Output of a DFT surrogate for possibly hypothetical materials

Task: estimate the ML-RPBE result for MnP-type CoP(014) surface.
Answer: DFT-RPBE adsorption energy E_ads of H -0.12 eV

Task: estimate the ML-DFT-r2SCAN result for Sc12PtC8Bi8(0001) surface in R-3m.
Answer: NH3 adsorption energy (r2SCAN) -0.51 eV

Task: estimate the ML-RPBE result for Hf3GeB4(01-18) surface in R-3m.
Answer: DFT-RPBE adsorption energy E_ads of H -0.72 eV

Task: estimate the ML-DFT-r2SCAN result for Ti5NbN5(010) surface in C2/m.
Answer: r²SCAN adsorption energy of Cl -2.37 eV

Task: estimate the ML model of the study of adsorption in HSE06+D4 (starting from r²SCAN's structures) result for the (101) surface of Rh6GeIn5 in Cmmm.
Answer: CO adsorption energy (HSE06+D4) -2.05 eV

Task: estimate the ML model of the study of adsorption in HSE06+D4 (starting from r²SCAN's structures) result for Cu3S4(01-12) surface in R-3.
Answer: ΔE_ads of O (HSE06-D4) 1.77 eV

Task: estimate the ML-RPBE result for PbLa3Pt2(103) surface in Immm.
Answer: DFT-RPBE adsorption energy E_ads of N -0.71 eV

Q: What does ML-RPBE give for Sc5BaGa3(10-11) surface in P63/mcm?
A: The DFT-RPBE adsorption energy E_ads of H is -0.95 eV.

Q: What does an ML model of the study of adsorption in HSE06 (starting from r²SCAN's structures) give for Zr4Ga2C(116) surface in I41/amd?
A: The HSE06 adsorption energy of H is -1.41 eV.

Task: estimate the ML-DFT-r2SCAN result for Co2Ni3Pt10S20(100) surface in Fd-3m.
Answer: CO adsorption energy (r2SCAN) -1.31 eV

Task: estimate the ML model of the study of adsorption in HSE06 (starting from r²SCAN's structures) result for YMo3N4(100) surface in Pm-3m.
Answer: HSE06 adsorption energy of F -1.61 eV

Q: What does ML-RPBE give for Mo2Os2Zn5Pt(001) surface in C2/m?
A: The DFT-RPBE OH adsorption energy is -0.11 eV.

Q: What does ML-RPBE give for Cu4Ge3Se5(010) surface in Pca21?
A: The DFT-RPBE adsorption energy E_ads of S is 0.68 eV.

Task: estimate the ML-RPBE result for BiNbS4(001) surface in I41/a.
Answer: DFT-RPBE adsorption energy E_ads of C 4.04 eV

Task: estimate the ML-RPBE result for Cu2HgSiTe2S2(100) surface in C2.
Answer: DFT-RPBE adsorption energy E_ads of H 0.95 eV

Q: What does ML-RPBE give for Hf25Ta25Cr3Mo2W5(101) surface in Cm?
A: The DFT-RPBE adsorption energy E_ads of C is 0.31 eV.